Estimates, from a fitted model

Columns: ML-estimated shear modulus [GPa]; ML-estimated thermal conductivity [W m⁻¹ K⁻¹]; ML-estimated Young's modulus [GPa]; ML-estimated bulk modulus B [GPa]; ML-estimated fusion temperature [K]
Dy3O21Rh3SiSr10 = 61 1.31 155 122 1973
PtNi2 = 82 92 219 217 1733
As3Li = 16.9 3.84 42.1 30.0 774
LaAl0.8Ni4.2 = 55 24.6 149 126 1529
Zn1.65Mn1.35O4 = 64 3.33 168 180 1584
Mg2GeH2O5 [Imm2] = 38.1 6.0 98 68 1341
CCo2Ge = 83 16.9 216 194 1352
Y0.99Mg0.01InO3 = 63 8.9 169 163 2309